Surrogate-model predictions

Formula	Functional	Remark	Interfacial work of separation [J m-2]
P-3m1 Co2AlSi2(11-20) deposited on Fm-3m Rb2S(110)	ML-r2SCAN+rVV10	this method failed a lab check: work of separation	0.75
P4/nmm ZrSiS(001) on Im-3m Ra(110)	ML-r2SCAN+rVV10	-	1.13
I41/amd Sn(101) on Fm-3m Ag(110)	ML-r2SCAN+rVV10	-	1.67
P4/mmm MnIr(110) on P4/mmm FeNi(001)	ML-r2SCAN+rVV10	-	4.66
Pnma PdGe(101) deposited on Pbam Y4C5(110)	ML-r2SCAN+rVV10	-	1.96
P-3m1 MgI2(0001) deposited on F-43m BP(111)B	ML-r2SCAN+rVV10	-	0.21
Fd-3m ZnGa2O4(100) deposited on I4/mmm K2MgH4(001)	ML-r2SCAN+rVV10	-	0.95
P4/mmm TaRu(101) deposited on Fm-3m ErSb(100)	ML-r2SCAN+rVV10	-	2.5
Fd-3m Bi2Ru2O7(110) on Cmcm Fe3Al2Si4(010)	ML-r2SCAN+rVV10	-	3.93
R-3m Y2C(10-14) deposited on Pm-3n Nb3Sn(100)	ML-r2SCAN+rVV10	-	2.66
Fd-3m Si(111) on F-43m AlAs(111)B	ML-r2SCAN+rVV10	-	1.88
Fd-3m LuRh2(100) deposited on P6_3mc CdSe(11-20)	ML-r2SCAN+rVV10	this method failed a lab check: work of separation	2.05
Fm-3m Ir(111) deposited on Imm2 Cu2GeTe3(121)	ML-r2SCAN+rVV10	-	2.6
Imma BaAg2(011) deposited on Cmcm NiB(010)	ML-r2SCAN+rVV10	-	1.8
Fm-3m Al(110) deposited on P6_3/mmc Hf2S(0001)	ML-r2SCAN+rVV10	-	3.42
Fd-3m YNi2(111) deposited on R-3m Sb2Te2Se(0001)	ML-r2SCAN+rVV10	this method failed a lab check: work of separation	1.76